formula & theory & remark & result \\
\hline
tetragonal zinc silicon arsenide (100)/tetragonal copper zinc germanium sulfide (001) & ML-r²SCAN+rVV10 with HSE06 band edges & - & valence band step from Cu$_{2}$ZnGeS$_{4}$ to ZnSiAs$_{2}$ 0.00 eV \\
orthorhombic platinum dioxide (110)/cubic potassium selenide (111) & ML-r²SCAN+rVV10 with HSE06 band edges & - & valence band step from K$_{2}$Se to PtO$_{2}$ -0.34 eV \\
wurtzite-derived Zn$_{2}$PN$_{3}$(100)/titanium dioxide (100) [P4$_{2}$/mnm] & ML-r²SCAN+rVV10 with HSE06 band edges & - & valence band step from TiO$_{2}$ to Zn$_{2}$PN$_{3}$ 1.82 eV \\
cubic gallium phosphide (111)B/zircon-type zirconium silicate (110) & ML-r²SCAN+rVV10 with HSE06 band edges & - & valence band step from ZrSiO$_{4}$ to GaP 4.28 eV \\
orthorhombic cesium peroxide (011)/orthorhombic AlInN$_{2}$(100) [wurtzite (11-20)] & ML-r²SCAN+rVV10 with HSE06 band edges & - & valence band step from AlInN$_{2}$ to CsO 1.22 eV \\
Immm Na2PtO2(011) on F-43m ScNiSb(110) & ML-r²SCAN+rVV10 with HSE06 band edges & - & valence band step from ScNiSb to Na$_{2}$PtO$_{2}$ -2.04 eV \\
tetragonal Ag$_{2}$BaGeS$_{4}$(001)/monoclinic yttrium orthosilicate (10-1) & ML-r²SCAN+rVV10 with HSE06 band edges & - & valence band step from Y$_{2}$SiO$_{5}$ to Ag$_{2}$BaGeS$_{4}$ 2.82 eV \\
P42/mnm SnO2(100) on P63/mmc WSe2(0001) & ML-r²SCAN+rVV10 with HSE06 band edges & - & valence band step from WSe$_{2}$ to SnO$_{2}$ -3.25 eV \\
I-4 ZnAl2Te4(100) on I41/a BaMoO4(001) & ML-r²SCAN+rVV10 with HSE06 band edges & - & valence band step from BaMoO$_{4}$ to ZnAl$_{2}$Te$_{4}$ 1.74 eV \\
rhombohedral KPrS$_{2}$(10-14)/cubic indium phosphide (110) & ML-r²SCAN+rVV10 with HSE06 band edges & 4f levels left out & valence band step from InP to KPrS$_{2}$ -1.11 eV \\
zinc-blende zinc telluride (110)/tetragonal Cu$_{2}$CdSiTe$_{4}$(001) & ML-r²SCAN+rVV10 with HSE06 band edges & - & valence band step from Cu$_{2}$CdSiTe$_{4}$ to ZnTe -0.86 eV \\
cubic zinc selenide (110)/cubic indium phosphide (111)B & ML-r²SCAN+rVV10 with HSE06 band edges & - & valence band step from InP to ZnSe -0.40 eV \\
cubic barium telluride (100)/cubic gadolinium oxide (110) & ML-r²SCAN+rVV10 with HSE06 band edges & 4f levels left out & valence band step from Gd$_{2}$O$_{3}$ to BaTe 2.15 eV \\
R-3c CaCO3(10-11) on R-3m RbTbS2(10-14) & ML-r²SCAN+rVV10 with HSE06 band edges & 4f levels left out & valence band step from RbTbS$_{2}$ to CaCO$_{3}$ -2.08 eV \\
tetragonal tin monoxide (001)/cubic copper(I) iodide (110) & ML-r²SCAN+rVV10 with HSE06 band edges & - & valence band step from CuI to SnO 0.45 eV \\
cubic sodium chloride (100)/hexagonal copper scandium oxide (11-20) & ML-r²SCAN+rVV10 with HSE06 band edges & - & valence band step from CuScO$_{2}$ to NaCl -2.63 eV \\
monoclinic gallium oxide (100)/PbFCl-type barium hydride bromide (101) & ML-r²SCAN+rVV10 with HSE06 band edges & - & valence band step from BaHBr to Ga$_{2}$O$_{3}$ -1.62 eV \\
Fm-3m PbSe(110) on Pnma ScAlO3(100), fit 2 & ML-r²SCAN+rVV10 with HSE06 band edges & - & valence band step from ScAlO$_{3}$ to PbSe 3.25 eV \\
cubic sodium chloride (110)/hexagonal praseodymium bromide (10-10) & ML-r²SCAN+rVV10 with HSE06 band edges & 4f levels left out & valence band step from PrBr$_{3}$ to NaCl -0.51 eV \\
Pmc21 AlGaN2(010) [wurtzite (10-10)] on 4H SiC(11-20) & ML-r²SCAN+rVV10 with HSE06 band edges & - & valence band step from SiC to AlGaN$_{2}$ -1.51 eV \\
monoclinic vanadium pentoxide (001)/rhombohedral barium hexafluorostannate (11-20) & ML-r²SCAN+rVV10 with HSE06 band edges & - & valence band step from BaSnF$_{6}$ to V$_{2}$O$_{5}$ 0.93 eV \\
tetragonal hafnium oxide (101)/trigonal zirconium diselenide (0001) & ML-r²SCAN+rVV10 with HSE06 band edges & - & valence band step from ZrSe$_{2}$ to HfO$_{2}$ -1.77 eV \\
I4/mcm KN3(100) on C2/m AlNbO4(20-1) & ML-r²SCAN+rVV10 with HSE06 band edges & - & valence band step from AlNbO$_{4}$ to KN$_{3}$ 0.48 eV \\
tetragonal magnesium fluoride (110)/rhombohedral RbLuSe$_{2}$(10-11) & ML-r²SCAN+rVV10 with HSE06 band edges & - & valence band step from RbLuSe$_{2}$ to MgF$_{2}$ -5.91 eV \\